Machine-learning estimates, not calculations

* θ-Al2O3, Cl on O's site next to Ta on Al's site: ML-HSE06 stabilization energy of the pair in Cl_O(+1) + Ta_Al(+2) → Cl_O–Ta_Al(+3) -1.06 eV
* ZB GaAs, Li_i interstitial beside silicon on the arsenic site: estimated HSE06 binding energy with pair and constituents neutral 1.72 eV
* 4H-SiC, Ge on C's site next to P on Si's site: ML-predicted HSE06 charge-neutral pair binding energy 0.46 eV
* HfO2 (space group Pca21), Ti on Hf's site next to interstitial Na: ML-estimated HSE06 binding energy (positive if they attract) (Fermi level at mid-gap) 0.35 eV
* β-Ga2O3, nearest-neighbor pair of an extra, interstitial nickel atom and a V_Ga vacancy: estimated HSE06 energy lowering upon pairing, v_Ga(-2) + Ni_i(+2) → v_Ga–Ni_i(0) 3.95 eV
* wurtzite GaN, Cd substituting for Ga paired with P replacing a Ga atom: ML-predicted HSE06 energy released by the reaction Cd_Ga(-1) + P_Ga(+2) → Cd_Ga–P_Ga(+1) 1.18 eV
* diamond cubic Si, interstitial H next to interstitial Si: ML-estimated HSE06 pair binding energy (H_i(+1) + Si_i(0) → H_i–Si_i(+1)) 2.53 eV
* alpha-quartz SiO2, B on Si's site next to interstitial O: surrogate HSE06 energy lowering upon pairing, B_Si(0) + O_i(+1) → B_Si–O_i(+1) 2.11 eV